Estimates for ideal, clean interfaces

When hexagonal NdGa2(0001) on tetragonal Nb5Te4(110) is calculated with ML-predicted r²SCAN+rVV10, the work of separation W_sep is 1.6 J/m2.